At the ML-HSE06 + SOC level, In0.0625Ga0.9375Sb/GaP0.125Sb0.875 on InAs0.625P0.375(001) shows an estimated band gap E_g of In₀.₀₆₂₅Ga₀.₉₃₇₅Sb of 0.55 eV.

According to ML-HSE06 + SOC, Ge₀.₇₁₈₇₅Si₀.₂₈₁₂₅/Ge₀.₇₅Si₀.₂₅, coherently strained to (001)-oriented Si has an estimated band gap E_g of Si₀.₂₈₁₂₅Ge₀.₇₁₈₇₅ of 0.62 eV.

According to ML-HSE06 + SOC, GaSb/Al0.375Ga0.625As on InP(001) has an estimated band gap E_g of GaSb of 0.64 eV.

According to ML-HSE06 + SOC, In₀.₆₂₅Al₀.₃₇₅As₀.₂₅P₀.₇₅/Al₀.₆₈₇₅In₀.₃₁₂₅As, coherently strained to (001)-oriented In₀.₈₁₂₅Al₀.₁₈₇₅P has an estimated band gap E_g of In₀.₆₂₅Al₀.₃₇₅As₀.₂₅P₀.₇₅ of 1.91 eV.

At the ML-HSE06 + SOC level, Ga₀.₈₁₂₅In₀.₁₈₇₅Sb/In₀.₂₅Al₀.₂₅Ga₀.₅As₀.₄₃₇₅Sb₀.₅₆₂₅, coherently strained to (001)-oriented GaAs shows an estimated band gap E_g of In₀.₁₈₇₅Ga₀.₈₁₂₅Sb of 0.338 eV.

At the ML-HSE06 + SOC level, Ga₀.₉₃₇₅In₀.₀₆₂₅As/In₀.₁₈₇₅Al₀.₂₅Ga₀.₅₆₂₅P, coherently strained to (110)-oriented ZnSe shows an estimated band gap E_g of In₀.₀₆₂₅Ga₀.₉₃₇₅As of 1.21 eV.

According to ML-HSE06 + SOC, Ga₀.₄₃₇₅Al₀.₅₆₂₅N/Zn₀.₆₈₇₅Mg₀.₃₁₂₅O, coherently strained to (101̄0)-oriented GaN has an estimated band gap E_g of Al₀.₅₆₂₅Ga₀.₄₃₇₅N of 3.84 eV.

According to ML-HSE06 + SOC, AlSb/InAs0.75P0.25 on InP(001) has an estimated band gap E_g of AlSb of 1.07 eV.

According to ML-HSE06 + SOC, In₀.₁₈₇₅Al₀.₁₂₅Ga₀.₆₈₇₅Sb/AlSb₀.₆₂₅As₀.₃₇₅, coherently strained to (001)-oriented InAs₀.₈Sb₀.₂ has an estimated band gap E_g of In₀.₁₈₇₅Al₀.₁₂₅Ga₀.₆₈₇₅Sb of 0.56 eV.

At the ML-HSE06 + SOC level, GaSb₀.₈₁₂₅P₀.₁₈₇₅/gallium arsenide, coherently strained to (001)-oriented GaSb shows an estimated band gap E_g of GaP₀.₁₈₇₅Sb₀.₈₁₂₅ of 0.471 eV.

According to ML-HSE06 + SOC, tin/Sn₀.₀₆₂₅Ge₀.₉₃₇₅, coherently strained to (001)-oriented Ge has an estimated band gap E_g of Sn of 0.374 eV.

According to ML-HSE06 + SOC, Ge₀.₁₈₇₅Si₀.₈₁₂₅/Ge₀.₂₁₈₇₅Si₀.₇₈₁₂₅, coherently strained to (001)-oriented Ge₀.₉Sn₀.₁ has an estimated band gap E_g of Si₀.₈₁₂₅Ge₀.₁₈₇₅ of 0.328 eV.